Q: What does ML-HSE give for the V(F) defect in BaSbSe₂F in P2₁, no. 4 (remark: further charges may be stable)?
A: The (0/1−) acceptor level above the valence band is 1.75 eV.

Q: What does ML-HSE give for the K(Ba) defect in Bi₂Mg₂Ba in P3̄m1, no. 164 (remark: further charges may be stable)?
A: The (0/1−) acceptor level above the valence band is 0.01 eV.

Task: estimate the ML-HSE result for the W(Ta) defect in weberite-type TaY₃O₇ in C222₁, no. 20 (remark: further charges may be stable).
Answer: (0/1−) acceptor level above the valence band 3.95 eV

Task: estimate the ML-r2SCAN with HSE06 band edges result for the C(As) defect in aktashite (Hg₃Cu₆As₄S₁₂) (remark: further charges may be stable).
Answer: (0/1−) acceptor level above the valence band 0.08 eV

Task: estimate the ML-r2SCAN with HSE06 band edges result for the La(Th) defect in ThCa₂Si₈O₂₀ in I422, no. 97 (remark: further charges may be stable).
Answer: (0/1−) acceptor level above the valence band 1.78 eV

Q: What does ML-r2SCAN with HSE06 band edges give for the N(O) defect in LaSiBO₅ in P3₁, no. 144 (remark: further charges may be stable)?
A: The (0/1−) acceptor level above the valence band is 1.98 eV.

Task: estimate the ML-r2SCAN with HSE06 band edges result for Zn vacancy in Zn4SeTe3 in R3m (remark: further charges may be stable).
Answer: (0/1−) acceptor level above the valence band 0.16 eV

Q: What does ML-HSE give for the Sc(Zr) defect in Zr₇Ca₂O₁₆ in R3̄, no. 148 (remark: further charges may be stable)?
A: The (0/1−) acceptor level above the valence band is 0.79 eV.

Q: What does ML-r2SCAN with HSE06 band edges give for interstitial H in La2Ta3O8S2 in Pnnm (remark: further charges may be stable)?
A: The (0/1−) acceptor level above the valence band is 1.09 eV.

Task: estimate the ML-HSE result for Se vacancy in PtHfTeSe6 in P3m1 (remark: further charges may be stable).
Answer: (0/1−) acceptor level above the valence band 0.46 eV

Q: What does ML-HSE give for the Mn(Sc) defect in scandium oxyfluoride (ScOF) in R3̄m, no. 166 (remark: further charges may be stable)?
A: The (0/1−) acceptor level above the valence band is 2.87 eV.

Q: What does ML-r2SCAN with HSE06 band edges give for the V(Li) defect in CdLi₂O₄ in I4₁/a, no. 88 (remark: further charges may be stable)?
A: The (0/1−) acceptor level above the valence band is 1.19 eV.